Approximate values from a learned model for real and hypothetical materials (not first-principles results).

When a Nb2AlC(0001)/Pb(111) stack is calculated with ML-r2SCAN+rVV10 (remark: this method failed a lab check), the work of separation (WoS) is 2.77 J m⁻².
We ran ML-r2SCAN+rVV10 on a SiO2(001) [P43212]/cubic LaAlO3(100) stack (remark: this method failed a lab check) and found that its work of separation (WoS) is 2.89 J m⁻².